A fitted model's guesses.

crystal & space group & theory & cohesive energy E$_{c}$ [eV/atom] \\
\hline
Ag$_{3}$Zr & Pm$\bar{3}$m, no. 221 & ML-r²SCAN & 3.5 \\
HfWO$_{5}$ & I4/mmm, no. 139 & ML-r²SCAN+rVV10 & 7.0 \\